Output of a DFT surrogate

When SrNd7Zn12Pt14(100) surface (Fd-3m) is calculated with ML-r2SCAN meta-GGA, the work function is 3.28 eV.

When MoNi3 on H-terminated diamond(001) is calculated with ML-r2SCAN with HSE06 band edges (remark: this method failed a lab check), the electron barrier is 4.86 eV.

When a HfGe/α-Ga2O3(0001) stack is calculated with ML-r2SCAN with HSE06 band edges (remark: this method failed a lab check), the electron barrier is 0.17 eV.

We ran ML-r2SCAN meta-GGA on amorphous Al68Si32 oxynitride with 35% N (remark: a learned potential made the glass) and found that its static dielectric constant is 8.4.

We ran ML-r2SCAN meta-GGA on Sr3Bi2N2 (I4/mmm) and found that its shear modulus is 23.1 GPa.

We ran ML-r2SCAN meta-GGA on Ca4TeP2Rh2Se5 (P1) and found that its energy of formation is -1.35 eV/atom.

We ran ML-r2SCAN+rVV10 on Cs2NaScF6 (Fm-3m) and found that its mean electron mass is 16.6 m_e.

When CoSi5P5Ru2 (P3m1) is calculated with ML-r2SCAN meta-GGA, the shear modulus is 110 GPa.

When SnMo2O8 (Pm) is calculated with ML-r2SCAN meta-GGA, the mean electron mass is 1.62 m_e.

When C14H20O3W (C2) is calculated with ML-r2SCAN+rVV10, the mean electron mass is 11.3 m_e.

When InGaGe2O6 (P-1) is calculated with ML-r2SCAN+U (remark: without LO-TO splitting), the top optical phonon is 880 cm-1.

When the (101) surface of LaPtSn (Pnma) is calculated with ML-RPBE, the adsorption energy of CO by RPBE is -1.07 eV.